Machine-learning estimates, not calculations

orthorhombic Ba$_{2}$ZnAs$_{2}$(110) deposited on antifluorite Na$_{2}$O(111)
functional: ML-r2SCAN+rVV10
work of separation: 0.5 J/m²

Pnma PtSi(011) on Fm-3m RbI(110)
functional: ML-r2SCAN+rVV10
remark: this method failed a lab check: work of separation
work of separation: 0.4 J/m²